Task: estimate the ML-r²SCAN shifted to the HSE06 gap+SOC result for V₂IBr (#1).
Answer: threshold energy for direct absorption of 10 per micrometer 1.6 eV

Task: estimate the ML-r²SCAN+U shifted to the HSE06 gap result for MnZr₄(VO₄)₆ (#148).
Answer: threshold energy for direct absorption of 10 per micrometer 4.2 eV

Task: estimate the ML-r²SCAN+U shifted to the HSE06 gap result for Ag₂MnW₃O₁₂ (#166).
Answer: threshold energy for direct absorption of 10 per micrometer 3.1 eV

Task: estimate the ML-r²SCAN+rVV10 shifted to the HSE06 gap result for Ba₆N₃ClBr₂ (#164).
Answer: threshold energy for direct absorption of 10 per micrometer 3.1 eV

Q: What does ML-r²SCAN shifted to the HSE06 gap give for RhBO₃ (#167)?
A: The threshold energy for direct absorption of 10 per micrometer is 3.5 eV.

Task: estimate the ML-r²SCAN shifted to the HSE06 gap result for CaPtH4 (Immm).
Answer: threshold energy for direct absorption of 10 per micrometer 3.3 eV

Q: What does ML-r²SCAN shifted to the HSE06 gap give for NaSrBiO3 (P21/c)?
A: The threshold energy for direct absorption of 10 per micrometer is 4.2 eV.

Task: estimate the ML-r²SCAN shifted to the HSE06 gap result for GeTaF₇ (#11).
Answer: threshold energy for direct absorption of 10 per micrometer 6.2 eV